Predictions of a model fitted to DFT for real and hypothetical materials (not calculations)

Within ML-DFT (r2SCAN), MnGa2Si (space group P6_3/mmc) is found to have a shear modulus of elasticity of 70 GPa. Within ML-r2SCAN with HSE06 band edges, a native Fe interstitial (Fe_i) in iron(III) tantalate (space group C2/c) (remark: further charges may be stable) is found to have a (0/-) charge transition level above the VBM of 3.46 eV. Within ML-r2SCAN on a learned potential's paths, O migration by the interstitial mechanism in Ti2InO (space group P63/mmc) (path: the easiest) is found to have a migration barrier of 1.03 eV. Within an ML model of the study of adsorption in HSE06 (starting from r2SCAN's structures), a (11-1)-oriented surface of La2Ir2In (space group C2/c) is found to have a HSE06 ΔE_ads(S) of -2.74 eV. Within ML-r2SCAN+U, Ti2V6FeCuO19 (space group P-1) is found to have a hole effective mass mh* of 14.9 m0. Within ML-DFT (r2SCAN), Na4NbO4 (space group I-42m) is found to have a shear modulus of elasticity of 17.6 GPa. Within ML-r2SCAN, quasi-harmonic to first order, SrCdO2 (space group R-3m) is found to have a r2SCAN-calculated average linear thermal expansivity at T = 300 K of 12.9 ppm/°C. Within ML-r2SCAN+rVV10 with HSE06 band edges, P63/mmc Mg(10-10) on C2/c Ta2O5(110), fit 3 (remark: this method failed a lab check) is found to have an Ec − EF at the interface of 0.38 eV.